According to ML-r²SCAN, a-SiO2/(Ag,Al)O_x/a-HfO2 (Ag:Al = 75:25 in the interlayer) (remark: a learned potential made the glass; this method failed a lab check; the HfO2 is largely crystalline) has a threshold voltage shift of -0.799 V.